Properties predicted by machine learning

monoclinic Cu3Ru2 (space group C2/m) by ML-DFT (r2SCAN) -> Im ε_inter at ħω = 5 eV 6.61
cubic Au4GaV (space group F-43m) by ML-DFT (r2SCAN) -> Im ε_inter at ħω = 5 eV 6.53
V4Si2CN (space group P-3m1) by ML-DFT (r2SCAN) -> Im ε_inter at ħω = 5 eV 12.7
cubic BaGe9Ni4 (space group Pm-3m) by ML-DFT (r2SCAN) -> Im ε_inter at ħω = 5 eV 8.7